La3SiSb (space group Pnma) / ML-r2SCAN+rVV10 / estimated band gap 0.00 eV
sodium trioxovanadate(V) (space group R-3) / ML-r²SCAN / estimated band gap 2.93 eV
thionyl fluoride (space group Pca2_1) / ML-r2SCAN+rVV10 / estimated band gap 5.56 eV
intermetallic LaAu8Ga4 (space group I4/mmm) / ML-r²SCAN / estimated band gap 0.00 eV
Ag2Ge2RuAu9 (space group I4/mcm) / ML-r²SCAN / estimated band gap 0.00 eV
Hf2Mg4Zr6Bi9P3 (space group P-1) / ML-r²SCAN / estimated band gap 0.00 eV
In2CoSi2OsRu (space group P-6) / ML-r²SCAN / estimated band gap 0.00 eV
intermetallic Sc6Rh5 (space group P4_332) / ML-r²SCAN / estimated band gap 0.00 eV
GaAl2OI5 (space group P2/c) / ML-r²SCAN / estimated band gap 3.28 eV
La18Fe3Si11Sn6Mo (space group Pmmm) / ML-r²SCAN / estimated band gap 0.00 eV
Ag2CaO2 (silver calcium oxide) (space group I-42d) / ML-r²SCAN / estimated band gap 1.08 eV
K3Mo2O8 (potassium molybdenum oxide) (space group C2/c) / ML-r2SCAN+U / estimated band gap 1.83 eV
Ca2PdSi (calcium palladium silicide) (space group P6_3/mmc) / ML-DFT-LDA / estimated band gap 0.00 eV
intermetallic KCu4Au4 (space group Cmmm) / ML-r²SCAN / estimated band gap 0.00 eV
Ba3TeO7 (space group P2_1) / ML-r2SCAN+U / estimated band gap 2.90 eV
NaBa2ScTi4O12 (space group P4mm) / ML-r²SCAN / estimated band gap 2.28 eV